Surrogate-model predictions

{"formula": "polar orthorhombic HfO2", "sg": "Pca21, no. 29", "case": "ruthenium diffusing interstitially, q=+2", "xc": "ML-predicted r²SCAN", "migration barrier [eV]": 3.14}